Surrogate-model predictions

Compound  Space group  Case  Theory  Remark  Result
HfZrO4  Pc  C on Zr's site next to F on O's site, an ordered alloy  ML-HSE06  -  binding energy (positive if they attract) (C_Zr(-2) + F_O(+1) → C_Zr–F_O(-1)) 1.01 eV
monoclinic HfO2  -  B_Hf-Sn_Hf pair  surrogate HSE06  -  fixed-charge binding energy (q = -3) 0.54 eV
zinc-blende CdTe  -  Be_Cd-Hf_Cd complex  ML-predicted HSE06  -  binding energy (positive if they attract) (between neutral defects) 0.09 eV
α-quartz GeO2  -  La_Ge-Mo_Ge pair  estimated HSE06  -  binding energy of the pair in charge state +3 -0.18 eV
C  Fd-3m  0 state of Zn_C + V_C complex, diamond-cubic  estimated r2SCAN  -  kinetic barrier to long-range diffusion 8.56 eV
ZrN  Fm-3m  substitutional Cu on the N sublattice diffusing with a N vacancy, rock-salt  ML-predicted r2SCAN  -  kinetic barrier to long-range diffusion 3.56 eV
alpha-quartz SiO2  -  Cr_i defect as a nearest neighbour of one As atom in place of a host Si atom  surrogate HSE06  shallow levels aren't counted  +2/+1 level below the conduction band minimum 6.4 eV
wurtzite ZnO  -  La occupying one Zn site immediately neighbouring Mg substituting for Zn  ML-HSE06  -  binding energy for E_F pinned at the conduction band's bottom 0.02 eV
corundum (Al2O3)  -  Ba_Al-V_Al complex  ML-HSE06  shallow levels aren't counted  location of ε(0/-1) above the valence band edge 1.41 eV
3C-SiC  F-43m  extra, interstitial hydrogen atom paired with an extra, interstitial nitrogen atom  ML-predicted HSE06  shallow levels aren't counted  energy of the +1/0 transition above the valence band top 0.51 eV
rutile SnO2  -  nearest-neighbour pair of the Sc-on-Sn substitution and W substituting for Sn  estimated HSE06  -  stabilization energy of the pair in Sc_Sn(-1) + W_Sn(+1) → Sc_Sn–W_Sn(0) 0.73 eV
AlAs  -  C on the As site paired with a As vacancy with charge 0, zinc-blende  ML-predicted r2SCAN  -  hopping barrier for long-range diffusion 2.56 eV
wurtzite AlN  -  Ca on Al's site next to Mn on Al's site  surrogate HSE06  -  complex binding energy for total charge +1 0.98 eV
silicon  -  C_i-Fe_i complex  ML-predicted HSE06  -  complex binding energy with E_F at mid-gap 1.34 eV
zinc-blende ZnTe  -  W on the Zn sublattice with the Ge_Zn substitutional defect as its nearest neighbour  surrogate HSE06  shallow levels aren't counted  transition level for 0/-1 relative to the VBM 2 eV
BeO  P63mc  +2 state of the interstitial Ge atom, wurtzite  surrogate r2SCAN  -  migration enthalpy 1.34 eV
In0.5Ga0.5As, with In and Ga in alternate (001) planes (the real alloy is mostly random)  -  nearest-neighbour pair of the Cl_i defect and one Sc atom in place of a host In atom  ML-HSE06  -  binding energy (positive if they attract) (Sc_In(0) + Cl_i(+1) → Sc_In–Cl_i(+1)) 0.41 eV
diamond-cubic Ge  -  substitutional Ru impurity neighboring a vanadium interstitial  estimated HSE06  shallow levels aren't counted  ε(2+/1+) − E_v 0.09 eV
InGaZnO4  P2/m  +1 state of interstitially diffusing Ti, ordered crystalline  ML-estimated r2SCAN  -  long-range migration barrier 1.07 eV
β-Ga2O3  -  F on O's site next to Ni on Ga's site  estimated HSE06  -  binding energy associated with F_O(+1) + Ni_Ga(-1) → F_O–Ni_Ga(0) 0.83 eV
orthorhombic Si2N2O  -  Ag at a Si site paired with a Cu atom at an interstitial site  ML-HSE06  shallow levels aren't counted  ε(-2/-4) above the valence band maximum 6.37 eV
2H-WS2  -  Fe occupying one W site adjacent to the Cu-on-W substitution  estimated HSE06  shallow levels aren't counted  energy of the 0/-1 transition above the valence band top 0.26 eV
hafnon, HfSiO4  -  complex of P at a site normally held by Hf and substitutional Sn on the Hf site at nearest-neighbour separation  ML-predicted HSE06  shallow levels aren't counted  ε(-1/-3) − E_V 5.31 eV
SnO  -  C_O–V_O complex, q = 0, tetragonal  surrogate HSE06  -  long-range migration barrier 1.56 eV
Cu2O  Pn-3m  single Mg atom replacing Cu with one Sb atom in place of a host Cu atom as its nearest neighbour  ML-predicted HSE06  -  neutral complex dissociation energy 0.39 eV
zinc-blende GaAs  F-43m  Se_As-Zr_Ga complex  ML-estimated HSE06  shallow levels aren't counted  E_C − ε(+2/0) 0.25 eV
ZrSiO4  I41/amd  substitutional Se on the O site and Fe substituting for Zr on neighbouring sites  estimated HSE06  shallow levels aren't counted  position of the 0/-1 level above the VBM 2.2 eV
bulk 2H-MoS2  -  Zr_Mo substitutional defect with N occupying one S site as its nearest neighbour  estimated HSE06  -  binding energy (positive if they attract) (Fermi level at the valence band's top) 0.62 eV
anatase TiO2  I41/amd  H interstitial as a nearest neighbour of Ag on the Ti sublattice  ML-predicted HSE06  -  Fermi-level-dependent binding energy at mid-gap 0.59 eV
monoclinic ZrO2  -  1NN complex of substitutional As on the Zr site with a vacancy on the O sublattice  estimated HSE06  -  binding energy of the neutral pair 2.48 eV
wurtzite GaN  -  Mn on Ga's site next to Sr on Ga's site  ML-predicted HSE06  shallow levels aren't counted  E(-1/-2) − E_VBM 2.43 eV
La2O3  P-3m1  vacancy-assisted Te on O sites (with V_O) in the 0 charge state, hexagonal  ML-r2SCAN  -  migration barrier 3.08 eV